Estimated by a model fitted to DFT

We ran ML-predicted hybrid DFT (HSE06) on a pair made of Cr in an interstitial position and H in an interstitial position in baddeleyite-type HfO₂ (remark: shallow levels aren't counted) and found that its transition level (4+/3+) above E_v is 1.88 eV.